1. F11 Ta1 Xe1 Zn2 in P1: ML-r²SCAN+rVV10 formation energy -2.57 eV/atom
2. Pt3 Ti7 in P63mc: ML-r²SCAN formation energy -0.69 eV/atom
3. O2 Se12 Sn1 in P-1: ML-HSE06+D3 formation energy -0.20 eV/atom
4. Au3 Ga23 in P-6: ML-r²SCAN formation energy 0.04 eV/atom